Machine-learning estimates, not calculations

1. diamond cubic Si, pair made of an interstitial sodium atom and an interstitial carbon atom: ML-estimated HSE06 (remark: shallow levels aren't counted) donor level (+/0) above Ev 0.59 eV
2. beta-SiC, pair made of phosphorus incorporated on the silicon sublattice and bismuth incorporated on the carbon sublattice: ML-HSE06 (remark: shallow levels aren't counted) donor level (+/0) above Ev 2.02 eV
3. monoclinic ZrO2, pair made of arsenic incorporated on the zirconium sublattice and arsenic incorporated on the oxygen sublattice: ML-estimated HSE06 binding energy of the complex (positive if bound) for As_O[5+] + As_Zr[+] ⇌ (As_O-As_Zr)[6+] 0.38 eV
4. w-AlN, pair made of niobium incorporated on the aluminum sublattice and beryllium incorporated on the aluminum sublattice: estimated HSE06 (remark: shallow levels aren't counted) acceptor level (0/−) above Ev 4.4 eV